In place of calculations or measurements, all entries below give a machine-learned model's estimate of what the named method would yield. Some random noise has been added.

For Se_N–Y_Si in beta-silicon nitride, the E_bind (neutral defects, positive = bound) at the surrogate HSE level of theory is 5.9 eV.
If you need the Eb for neutral defects (> 0 is attractive) for the lanthanum–sulfur complex (La_Si–S_i) in zinc-blende SiGe (F-43m, #216, compositionally ordered alloy), surrogate HSE gives 1.7 eV.
Note that the surrogate HSE pairing energy for neutral defects (isolated defects minus complex) for a substitutional silicon impurity complexed with a substitutional tungsten impurity (Si_Ge–W_Ge) in Ge (germanium) is 0.68 eV.
For reference, the surrogate r²SCAN solute segregation energy (energy with the dopant at its preferred interface site less that with it in the semiconductor) for substitutional Al at the plane of contact between Lu and Si(001) (remark: an idealized interface) is -1.1 eV.
Within surrogate HSE, the pairing energy for neutral pair from neutral constituents (positive means attraction) for the Li-Ni pair (Li_i–Ni_i) in ceria (CeO2) (Fm-3m, no. 225) comes to 1.0 eV.
Checked the surrogate HSE binding energy (positive if they attract) (between neutral defects) for Cu on Ge's site next to interstitial Cr in diamond-cubic Ge (Fd-3m) and got 2.4 eV.
In the case of a Ni–Cl defect pair (Ni_{i}–Cl_{i}) in cubic magnesia (Fm-3m), the Eb (neutral pair from neutral constituents, energy released on pairing) from surrogate HSE is 5.4 eV.
For the binding energy E_b (> 0 is attractive) for neutral defects for Mn on Si's site next to Ru on Si's site in diamond cubic Si (Fd-3m), the surrogate HSE value is 1.4 eV.
As for a single P atom replacing Si at the interface of Si(001) with an overlayer of amorphous Ga0.9Al0.1O1.5 (remark: an idealized interface; a learned potential made the glass), the segregation energy (best interface site versus semiconductor bulk, negative values favour pile-up) with surrogate r²SCAN comes out at -0.9 eV.
If surrogate HSE is used for Na_{i}–S_{i} in β-silicon nitride (P6_3/m, no. 176), the resulting E_bind (> 0 is attractive) for neutral pair from neutral constituents is 3.64 eV.
What does surrogate r²SCAN give for the interface segregation energy of the N_i defect located at the Ge(110)/Ni3Si (Cu3Au type) boundary (remark: an idealized interface)? -1.64 eV.
Using surrogate r²SCAN, we find that the solute segregation energy (energy with the dopant at its preferred interface site less that with it in the semiconductor) for substitutional Be on the Si site at an interface site in the amorphous Ba0.8La0.2O1.1/Si(001) stack (remark: an idealized interface; a learned potential made the glass) is about -1.8 eV.
In the surrogate r²SCAN description of substitutional S where NiP3 (relaxed from COD 1526484) meets Si(110) (remark: an idealized interface), the segregation energy (dopant energy at the best interface site minus that inside the semiconductor) is about -2.0 eV.
What does surrogate HSE give for the binding energy (positive if they attract) (between neutral defects) of a H atom occupying an O lattice site adjacent to a Mo interstitial in rhombohedral lanthanum aluminium oxide? 3.9 eV.
